Surrogate-model predictions

Cmcm Zr₃AlN(001) on a F4̄3m BeTe(110) substrate | ML-r2SCAN+rVV10 (remark: this method failed a lab check: work of separation) | interfacial work of separation 1.26 J m⁻²
Im3̄m Li(111) on a Fm3̄m SrF₂(111) substrate | ML-r2SCAN+rVV10 (remark: this method failed a lab check: work of separation) | interfacial work of separation 0.69 J m⁻²
I4̄3m Pd₁₆S₇(110) on a R3̄m RbLaS₂(101̄4) substrate | ML-r2SCAN+rVV10 (remark: this method failed a lab check: work of separation) | interfacial work of separation 1.25 J m⁻²
Fm-3m Co(111) on I4/mmm Rb2CaH4(001) | ML-r2SCAN+rVV10 (remark: this method failed a lab check: work of separation) | interfacial work of separation 0.78 J m⁻²
Fm3̄m ErAs(100) on a P6₃/mmc Dy(101̄0) substrate | ML-r2SCAN+rVV10 | interfacial work of separation 1.75 J m⁻²
Fm3̄m ThGe(100) on a Fm3̄m PbS(110) substrate | ML-r2SCAN+rVV10 (remark: this method failed a lab check: work of separation) | interfacial work of separation 1 J m⁻²
I41/amd Mo2N(001) on Im-3m Na(110) | ML-r2SCAN+rVV10 | interfacial work of separation 1.21 J m⁻²
I4/mcm Zr2Si(101) on Pm-3m VIr3(100) | ML-r2SCAN+rVV10 | interfacial work of separation 4.99 J m⁻²
CuAu(101)/V-ended SrVO₃(001) | ML-r2SCAN+rVV10 (remark: this method has passed no lab check, and failed one on pairs that react) | interfacial work of separation 1.16 J m⁻²
NiAl(110)/NbSi₂(0001) | ML-r2SCAN+rVV10 (remark: this method has passed no lab check, and failed one on pairs that react) | interfacial work of separation 3.46 J m⁻²
Pm3̄m SrTl(100) on an Im3̄m Ir₃Ge₇(100) substrate | ML-r2SCAN+rVV10 | interfacial work of separation 2.17 J m⁻²
P2₁/m V₂O₅(001) on a P3̄m1 Li₂CeP₂(0001) substrate | ML-r2SCAN+rVV10 | interfacial work of separation 0.85 J m⁻²
Cmcm TiSi₂(001) on an I222 Ag₂BaSnS₄(001) substrate | ML-r2SCAN+rVV10 (remark: this method failed a lab check: work of separation) | interfacial work of separation 1.17 J m⁻²
P4/mmm BaNb₇O₉(001) on a Fd3̄m MgRh₂O₄(100) substrate | ML-r2SCAN+rVV10 (remark: this method failed a lab check: work of separation) | interfacial work of separation 2.68 J m⁻²
Pa-3 RuS2(100) on I-42d ZnSiAs2(100) | ML-r2SCAN+rVV10 | interfacial work of separation 1.04 J m⁻²
Fm-3m ScB12(100) on Pna21 ZnSiN2(010) | ML-r2SCAN+rVV10 (remark: this method failed a lab check: work of separation) | interfacial work of separation 3.67 J m⁻²
Pa3̄ MgTe₂(100) on an I4̄3d Sc₄C₃(100) substrate | ML-r2SCAN+rVV10 | interfacial work of separation 2.3 J m⁻²
P6₃/mmc Nb₄AlC₃(0001) on a P6₃mc BeO(0001)A substrate | ML-r2SCAN+rVV10 (remark: this method failed a lab check: work of separation) | interfacial work of separation 2.74 J m⁻²
P4₂/mnm MoO₂(001) on a Fm3̄m Ac(111) substrate | ML-r2SCAN+rVV10 | interfacial work of separation 2.86 J m⁻²
P4₂/mnm MgF₂(100) on a Fm3̄m BaS(100) substrate | ML-r2SCAN+rVV10 | interfacial work of separation 0.63 J m⁻²
I4/mmm MoSi₂(001) on a P4̄m2 HgCdTe₂(112) [zincblende (110)] substrate | ML-r2SCAN+rVV10 (remark: this method failed a lab check: work of separation) | interfacial work of separation 0.99 J m⁻²
Fd3̄m SrPd₂(100) on a P4₂/nmc ZrO₂(001) substrate | ML-r2SCAN+rVV10 (remark: this method failed a lab check: work of separation) | interfacial work of separation 1.26 J m⁻²
I4̄2d CuInSe₂(110) on a Pnma LaLuO₃(001) substrate | ML-r2SCAN+rVV10 | interfacial work of separation 1.21 J m⁻²
P6₃/mmc NiAs(101̄0) on an I4/mmm MoSi₂(001) substrate | ML-r2SCAN+rVV10 | interfacial work of separation 1.81 J m⁻²
Fm3̄m TaN(100) on a P6/mmm LaCu₂(101̄0) substrate | ML-r2SCAN+rVV10 | interfacial work of separation 2.14 J m⁻²
P4₂/mmc PtS(112) on a R3̄c IrF₃(011̄2) substrate | ML-r2SCAN+rVV10 | interfacial work of separation 0.98 J m⁻²
Pm3̄m CoAl(110) on a F4̄3m YNiBi(110) substrate | ML-r2SCAN+rVV10 (remark: this method failed a lab check: work of separation) | interfacial work of separation 2.35 J m⁻²
P2₁3 CoSi(111) on a P3̄m1 PtS₂(0001) substrate | ML-r2SCAN+rVV10 (remark: this method failed a lab check: work of separation) | interfacial work of separation 2.37 J m⁻²
Fm3̄m Pt(100) on a Fm3̄m SrF₂(111) substrate | ML-r2SCAN+rVV10 (remark: this method failed a lab check: work of separation) | interfacial work of separation 0.59 J m⁻²
TiAl(101) on NaCl(001) (rock salt structure) | ML-r2SCAN+rVV10 (remark: this method failed a lab check: a work of adhesion's change between two substrates) | interfacial work of separation 0.35 J m⁻²
Pm3̄m SrHg(110) on a P6₃/mmc Re(0001) substrate | ML-r2SCAN+rVV10 | interfacial work of separation 2.37 J m⁻²
Pm3̄m ThTe(110) on a Pm3̄m VTc(100) substrate | ML-r2SCAN+rVV10 | interfacial work of separation 3.33 J m⁻²